Estimates for ideal, clean interfaces

a NiGe(001) [Pnma]/Pd₃Te₂(010) [Cmcm] junction was studied in estimated r2SCAN+rVV10, where its work of separation (WoS) equals 2.01 J/m2.
P-43n Ag3PO4(110) on I4/mcm SrS2(112) was studied in estimated r2SCAN+rVV10, where its work of separation (WoS) equals 1.34 J/m2.
an Ir(110) [Fm3̄m]/LaMg(100) [Pm3̄m] junction was studied in estimated r2SCAN+rVV10, where its work of separation (WoS) equals 4.73 J/m2.
a RbSmS₂(101̄4) [R3̄m]/Mg₃Sb₂(0001) [P3̄m1] junction was studied in estimated r2SCAN+rVV10, where its work of separation (WoS) equals 0.85 J/m2.
a Ta₂Ni(101) [I4/mcm]/Mo₃Ge(100) [Pm3̄n] junction was studied in estimated r2SCAN+rVV10, where its work of separation (WoS) equals 5.38 J/m2.
a Bi₁₂SiO₂₀(110) [I23]/LaVO₄(010) [P2₁/c] junction was studied in estimated r2SCAN+rVV10, where its work of separation (WoS) equals 0.71 J/m2.
a Be(0001) [P6₃/mmc]/InGaN₂(100) [Pmc2₁] [wurtzite (11-20)] junction was studied in estimated r2SCAN+rVV10 (remark: this method failed a lab check: work of separation), where its work of separation (WoS) equals 2.17 J/m2.
a BaBiO₃(101̄) [C2/m]/AgAlTe₂(110) [I4̄2d] junction was studied in estimated r2SCAN+rVV10, where its work of separation (WoS) equals 1.55 J/m2.